Learned estimates of DFT results for possibly hypothetical materials (not first-principles results)

Formula  Space group  Case  Functional  Remark  Result
C₁₅H₁₁NO  P-1, #2  -  ML-DFT (r2SCAN)  -  predicted E_g 2.61 eV
BiScO₃ (100)  Pnma, #62  -  ML-DFT (r2SCAN)  -  valence band maximum below the vacuum level 5.74 eV
amorphous Zr45Fe24Y16Si15 oxide  -  -  ML-r2SCAN+rVV10  a learned potential made the glass  elastic modulus 113 GPa
Au(111)–1L-SnS₂ interface  -  -  ML-r2SCAN+rVV10  -  unrelaxed work of adhesion 0.62 J/m2
non-crystalline SiSrTiLaOx (Si:Sr:Ti:La = 60:29:6:5)  -  -  ML-DFT (r2SCAN)  a learned potential made the glass  formation energy per atom -3.12 eV/atom
ZnTa3S6  P6322  neutral Ta vacancy, Ta-rich  ML-DFT (r2SCAN)  -  formation energy 4.35 eV
amorphous Ti35Zr29Ca36  -  -  ML-DFT (r2SCAN)  a learned potential made the glass  ρ 3.38 g/cm3
SrHg₃Ti₄O₁₂  Im-3, #204  antisite Ti on the Hg sublattice  ML-r2SCAN with HSE06 band edges  further charges may be stable  (0/−1) defect level above the top of the valence band 2.99 eV
non-crystalline Si-Zr-Ba-O-N (cation ratio Si:Zr:Ba = 48:46:6, N/(N+O) = 0.1)  -  -  ML-r2SCAN+rVV10  a learned potential made the glass  elastic modulus 95 GPa
Cu₂Ni₃S₄  P-1, #2  -  ML-DFT (r2SCAN)  -  free-carrier plasma frequency 1.99 eV
Ta₂Cu₂Ni₃O₁₁  P4₂/mnm, #136  -  ML-HSE06, on the structure from r2SCAN+U  -  electronic contribution to the dielectric constant 7.19
Ba₀.₅Sr₀.₅ZrO₃/PbHf₀.₅Sn₀.₅O₃ heterojunction, strained to KNbO₃ (001)  -  -  an ML model of a dielectric-dependent hybrid + spin-orbit coupling  this method failed a lab check  conduction-band edge of PbHf₀.₅Sn₀.₅O₃ above that of Ba₀.₅Sr₀.₅ZrO₃ -1.35 eV
non-crystalline Ga–Zr–Se (24 at.% Ga, 10 at.% Zr and 66 at.% Se)  -  -  ML-r2SCAN+rVV10  a learned potential made the glass  formation energy per atom -0.66 eV/atom
LiNbO₃ (010)  Amm2, #38  from the bulk band edges  ML-DFT (r2SCAN)  -  valence band maximum below the vacuum level 7.18 eV
TiNb5C6  C2/m  (131) surface  ML-RPBE  -  energy of carbon adsorption with the revised Perdew–Burke–Ernzerhof (RPBE) functional 3.04 eV
YCBr (2L)  -  -  ML-r2SCAN+rVV10  this method failed a lab check  interlayer separation energy 0.226 J/m2
Pd host with N solute at T = 900 K  -  -  ML-DFT (r2SCAN)  -  ΔG_seg at grain boundaries -0.31 eV
ScNbC₂ (10-14)  R-3m, #166  -  ML-BEEF-vdW, on RPBE's structures  -  BEEF-vdW hydrogen adsorption energy E_ads -0.66 eV
NaMgSiGe2N5  P2/c  -  ML-DFT (r2SCAN)  -  static relative permittivity 9.9
BaPd₂S₄  P2₁/m, #11  substitutional F on the S site  ML-r2SCAN with HSE06 band edges  further charges may be stable  (+1/0) defect level above the top of the valence band 0.40 eV
Ta₂Mo₂Se₁₁  P-1, #2  -  ML-HSEsol  -  electronic contribution to the dielectric constant 10.4
TiCr5P3  P21/m  -  ML-DFT (r2SCAN)  -  free-carrier plasma frequency 1.47 eV
W2SnB  P63/mmc  -  ML-DFT (r2SCAN)  -  formation enthalpy 0.10 eV/atom
Cs₂Li₂ThO₄ (101)  P-1, #2  from the bulk band edges  ML-DFT (r2SCAN)  -  valence band maximum below the vacuum level 3.08 eV